# Learned estimates of DFT results for known or invented materials (not calculations)

formula, method, valence band step from the substrate to the film [eV]
CdP2(100) covered by Sr2TiO4(001), ML-r2SCAN+rVV10 with HSE06 band edges, -1.81
Pa-3 RuS2(100) on Fd-3m CoAl2O4(100), ML-r2SCAN+rVV10 with HSE06 band edges, 0.72
Sr2Nb2O7(010) covered by Sc2O2S(0001), ML-r2SCAN+rVV10 with HSE06 band edges, 2.42
I-42m Cu2CdGeTe4(110) on P4/nmm LaCuOS(102), ML-r2SCAN+rVV10 with HSE06 band edges, 0.35